Estimates, from a fitted model

For each compound: ML-estimated highest phonon frequency [cm-1]; ML-estimated formation enthalpy [eV/atom]; ML-estimated volume per atom [Å³]; ML-estimated Debye temperature θ_D [kelvins]
Mn2O7Rb4SrTe 685 -2.0 19.3 259
BaSe7SrV2 325 -1.3 26 183
Ca2NiO6S 1108 -2.4 11.7 488
Fm-3m PrB12 1109 -0.30 8.4 984
IrCl1.6F2.4 616 -1.2 17.2 176
LiBr0.5I0.5 185 -1.6 25 213
Br2CuMnO10Yb6 630 -3.0 14.5 309
AlTeGe 402 -0.43 27 224
LaZn0.12Mg0.48Sb2 223 -1.0 29 241
F-43m GaAs0.67P0.33 352 -0.46 22 369
Fe1.06Ca0.01Te 241 -0.14 21 189
LaMg2N4P 996 -1.3 12.5 562
YbZn3 204 -0.33 18.8 264
I4/mmm CeSc0.704Zr0.176Sb 212 -1.0 28 227
Ge2KNbO6 927 -2.3 14.7 371
AgH 1050 0.19 11.3 233
CuSnTe 169 -0.16 24 208
Cl7Tc3Te7 338 -0.58 28 163
O6P 1567 -0.9 14.7 271
LiBrF6 633 -1.4 13.4 255
Im-3 CeGe12Rh4 285 -0.43 17.5 304
K3NbS4 450 -1.4 29 201
SrCr1.92Rh0.08O4 675 -2.6 12.2 475
C2/m AuI3 184 -0.06 37 104